Surrogate-model predictions

At the ML-DFT-HSE06 level, an O self-interstitial complexed with a Mg dopant on a Hf site (O(i)–Mg(Hf)) in baddeleyite-type HfO2 (remark: shallow levels aren't counted) shows an E(+/0) - E_VBM of 0.83 eV. According to ML-estimated DFT-HSE06, interstitial F complexed with an I dopant on a C site (F(i)–I(C)) in 4H-SiC (remark: shallow levels aren't counted) has an E(+/0) - E_VBM of 2.37 eV. At the ML-estimated DFT-HSE06 level, an Y dopant on a Ga site complexed with a C dopant on a Ga site (Y(Ga)–C(Ga)) in GaN (remark: shallow levels aren't counted) shows an E(+/0) - E_VBM of 3.04 eV.